Estimates, from a fitted model

Columns: ML-estimated atomic volume Ω [Å³]; ML-estimated shear modulus [GPa]; ML-estimated linear thermal expansion coefficient [10⁻⁶/K]; ML-estimated compression modulus [gigapascals]; ML-estimated Debye temperature [K]
Ru2P4C2NO17 [P1] 13.22, 23, 14.5, 31, 360
Na₀.₅Cs₁.₅Sn₂O₃ 23.8, 16, 21.8, 23, 200
TlAlS₂ 24.1, 16, 12.0, 33, 200
Eu₃MoO₇ 13.76, 57, 9.3, 130, 370
H₄SB₂O₃ 10.62, 9, 29.5, 15, 310
RbEu₀.₉₄Bi₀.₀₆S₂ 28.3, 20, 19.1, 40, 210
NiSO₃ 11.12, 51, 13.5, 90, 490
RbH2BrN3O3 14.94, 6.6, 33.4, 14, 190